Approximate values from a learned model for real and hypothetical materials:

[ML-r2SCAN+rVV10 and r2SCAN] Nb3SeCl7 (space group P3m1): magnitude of the hydrostatic piezoelectric coefficient d_h = 2.89 pC/N
[ML-r²SCAN] La2O2Se (space group P63/mmc): energy separation between the two lowest conduction bands = 0.28 eV
[ML-r2SCAN+rVV10] GaSb₂Sc (space group C222₁): reflectance at 633 nm = 54.8 %
[an ML model of an independent-particle absorption spectrum (r2SCAN, shifted to HSE06's gap)] Ba₄Hf₂Mo₂S₁₁Te (space group P3m1): n at 589 nm = 3.09
[ML-r²SCAN] Al₂CrNi₉ (space group P4/mmm): stiffness matrix element C13 = 165 GPa
[ML-r2SCAN+rVV10] Am₂TeTi (space group P4/nmm): imaginary part of the dielectric constant due to interband transitions at 5 eV = 8.06
[ML-r²SCAN] Ir₇Rh (space group Fm3̄m): imaginary part of the dielectric constant due to interband transitions at 2 eV = 34.9
[ML-r²SCAN] Ca₃Ga₂O₈Sn (space group P3̄m1): K/μ = 2.42